Machine-learning estimates, not calculations

compound  space group  case  theory  remark  result
cubic boron arsenide  #216  complex of antisite As on the B sublattice and a F-for-As substitution  ML-estimated HSE06 hybrid DFT  shallow levels aren't counted  trap level E<sub>t</sub> − E<sub>v</sub> (2+/+) 0.22 eV
cassiterite (tin dioxide)  -  complex of interstitial Cr and interstitial N  ML-estimated HSE06 hybrid DFT  shallow levels aren't counted  trap level E<sub>t</sub> − E<sub>v</sub> (4+/3+) 0.45 eV
bixbyite scandium oxide  -  complex of an Ag-for-Sc substitution and a Li-for-Sc substitution  ML-predicted HSE06 hybrid DFT  shallow levels aren't counted  trap level E<sub>t</sub> − E<sub>v</sub> (0/-) 1.2 eV
germanium  -  complex of substitutional Ru and interstitial Cr  ML-predicted HSE06 hybrid DFT  shallow levels aren't counted  trap level E<sub>t</sub> − E<sub>v</sub> (2+/+) 0.21 eV
monoclinic ordered Hf<sub>0.5</sub>Zr<sub>0.5</sub>O<sub>2</sub>  #7  complex of a Ti-for-Zr substitution and a W-for-Hf substitution, an ordered alloy  ML-HSE06 hybrid DFT  shallow levels aren't counted  trap level E<sub>t</sub> − E<sub>v</sub> (+/0) 3.49 eV
monoclinic hafnium oxide  -  complex of a Re-for-Hf substitution and a W-for-Hf substitution  surrogate HSE06 hybrid DFT  shallow levels aren't counted  trap level E<sub>t</sub> − E<sub>v</sub> (+/0) 3.7 eV
cadmium telluride  -  complex of an O-for-Te substitution and interstitial Ni  estimated HSE06 hybrid DFT  shallow levels aren't counted  trap level E<sub>t</sub> − E<sub>v</sub> (+/0) 0.5 eV
cubic indium oxide  -  complex of a La-for-In substitution and a Lu-for-In substitution  ML-estimated HSE06 hybrid DFT  shallow levels aren't counted  trap level E<sub>t</sub> − E<sub>v</sub> (+/0) 0.42 eV